{"compound": "CuZn(110) coating on Sc2Si2O7(110)", "method": "ML-r2SCAN+rVV10 with HSE06 band edges", "n-type Schottky barrier height [eV]": 1.94}